Properties predicted by machine learning for known or invented materials

K8MnCu7Se8O32F8 [P-1] | ML-r2SCAN and HSE06 | εs 7
Zn6Cr16Si7 [Fm-3m], (311) surface | ML-DFT-r2SCAN | surface energy σ 1.8 J m⁻²
amorphous Sn68Hf32 oxynitride with 5% N | ML-r2SCAN+rVV10 (remark: a learned potential made the glass) | density (d) 7.5 g/cm³
trigonal InLiS2 [P3m1] | ML-DFT-r2SCAN | formation energy from the elements -1.1 eV atom⁻¹
cubic Ir [Fm-3m], dilute In impurity | ML-DFT-r2SCAN | enthalpy of dissolution of the solute from its elemental form 0.5 eV
orthorhombic Na5C8S2 [Imm2] | ML-DFT-r2SCAN | predicted electronic band gap 0.0 eV
orthorhombic Al2Ca3Ge2 [Immm] | ML-DFT-r2SCAN | Drude plasma energy ħΩ_p 2.6 eV
crystalline IrPd on amorphous SiO2 | ML-DFT-r2SCAN (remark: a learned potential made the glass; this method failed a lab check) | effective workfunction Φ_eff 5.0 eV